Estimated by a model fitted to DFT

1. Bi$_{2}$MgO$_{6}$(110)/Pb$_{3}$O$_{4}$(100) interface: ML-predicted r2SCAN+rVV10 interface separation energy 0.95 J m⁻²
2. Fm-3m BaTe(100) on P63/mmc MoSe2(0001): ML-predicted r2SCAN+rVV10 interface separation energy 0.32 J m⁻²
3. La(001) in contact with Y$_{2}$Si$_{2}$O$_{7}$(111): ML-predicted r2SCAN+rVV10 (remark: this method failed a lab check: a work of adhesion's change between two substrates) work of interfacial separation per unit area 1.34 J m⁻²
4. MgPd(111)/ZrNi$_{3}$(0001) interface: ML-predicted r2SCAN+rVV10 interface separation energy 3.15 J m⁻²
5. Pm-3n Nb3Au(100) on Pm-3m TlCl(100): ML-predicted r2SCAN+rVV10 (remark: this method failed a lab check: work of separation) interface separation energy 1.14 J m⁻²
6. TiIr$_{3}$(110)/MgCu$_{2}$(110) interface: ML-predicted r2SCAN+rVV10 interface separation energy 4.56 J m⁻²
7. Fm-3m Ag(111) on Fm-3m TiN(100): ML-predicted r2SCAN+rVV10 interface separation energy 1.28 J m⁻²
8. Pnma PtGe(001) on P63/mmc Zn(0001): ML-predicted r2SCAN+rVV10 interface separation energy 1.66 J m⁻²
9. Re(0001) on SrO(110) (rock salt structure): ML-predicted r2SCAN+rVV10 (remark: this method failed a lab check: a work of adhesion's change between two substrates) work of interfacial separation per unit area 1.42 J m⁻²
10. AlB2-type YSi$_{2}$(11$\bar{2}$0)/BaO$_{2}$H$_{2}$(001) interface: ML-predicted r2SCAN+rVV10 (remark: this method failed a lab check: work of separation) interface separation energy 0.76 J m⁻²
11. CsCl(110)/RbTbS$_{2}$(10$\bar{1}$4) interface: ML-predicted r2SCAN+rVV10 interface separation energy 0.4 J m⁻²
12. Cr$_{5}$B$_{3}$(101)/Fe$_{3}$O$_{4}$(110) interface: ML-predicted r2SCAN+rVV10 interface separation energy 3.81 J m⁻²
13. ErMg(100)/Pd(100) interface: ML-predicted r2SCAN+rVV10 interface separation energy 4.58 J m⁻²
14. I4/mmm Bi2O2Se(101) on Pc Ag2ZnSiS4(010): ML-predicted r2SCAN+rVV10 interface separation energy 0.55 J m⁻²
15. TiC(100)/Ta$_{3}$AlC$_{2}$(0001) interface: ML-predicted r2SCAN+rVV10 interface separation energy 4.25 J m⁻²
16. La(111) on NaTaO3(010) (orthorhombic perovskite structure): ML-predicted r2SCAN+rVV10 (remark: this method failed a lab check: a work of adhesion's change between two substrates) work of interfacial separation per unit area 1.15 J m⁻²
17. P63/mmc Zr(10-11) on P63/mmc Tm(10-10): ML-predicted r2SCAN+rVV10 interface separation energy 2.75 J m⁻²
18. Im-3m Li(100) on I4/mcm Co2B(110): ML-predicted r2SCAN+rVV10 interface separation energy 2.93 J m⁻²
19. R-3m MoB2(10-11) on C2/m MgV2O6(10-1): ML-predicted r2SCAN+rVV10 (remark: this method failed a lab check: work of separation) interface separation energy 2.01 J m⁻²
20. TiRu(110)/InGaAs$_{2}$(100) [zincblende (110)] interface: ML-predicted r2SCAN+rVV10 (remark: this method failed a lab check: work of separation) interface separation energy 2.69 J m⁻²
21. LuRh$_{2}$(110)/tetragonal ZrO$_{2}$(100) interface: ML-predicted r2SCAN+rVV10 (remark: this method failed a lab check: work of separation) interface separation energy 2.02 J m⁻²
22. KPrS$_{2}$(10$\bar{1}$4)/LiAlGe(110) interface: ML-predicted r2SCAN+rVV10 interface separation energy 0.7 J m⁻²
23. Cu$_{3}$Sn(021)/Sn(110) interface: ML-predicted r2SCAN+rVV10 interface separation energy 1.52 J m⁻²
24. Cr$_{5}$B$_{3}$(101)/BaMoO$_{3}$(110) interface: ML-predicted r2SCAN+rVV10 interface separation energy 2.97 J m⁻²
25. NaBr(100)/TbNiSb(100) interface: ML-predicted r2SCAN+rVV10 interface separation energy 0.5 J m⁻²
26. Fe$_{3}$Si(111)/NiMnSb(111) interface: ML-predicted r2SCAN+rVV10 interface separation energy 4.6 J m⁻²
27. Au(001) in contact with Ti-ended Ti$_{2}$SnC(0001): ML-predicted r2SCAN+rVV10 (remark: this method has passed no lab check, and failed one on pairs that react) work of interfacial separation per unit area 4.34 J m⁻²
28. CuZn(110) in contact with Nb$_{2}$C(01$\bar{1}$1): ML-predicted r2SCAN+rVV10 (remark: this method has passed no lab check, and failed one on pairs that react) work of interfacial separation per unit area 2.99 J m⁻²
29. Pnma Cr3C2(001) on Fm-3m KCl(100): ML-predicted r2SCAN+rVV10 (remark: this method failed a lab check: work of separation) interface separation energy 0.48 J m⁻²
30. Cd(0001) in contact with Sn-ended Ti$_{2}$SnC(0001): ML-predicted r2SCAN+rVV10 (remark: this method has passed no lab check, and failed one on pairs that react) work of interfacial separation per unit area 1.18 J m⁻²
31. Ni$_{3}$Si(100)/SnSe$_{2}$(0001) interface: ML-predicted r2SCAN+rVV10 (remark: this method failed a lab check: work of separation) interface separation energy 3.01 J m⁻²
32. Mg$_{2}$SiO$_{4}$(010)/SrCaSn(100) interface: ML-predicted r2SCAN+rVV10 interface separation energy 1.56 J m⁻²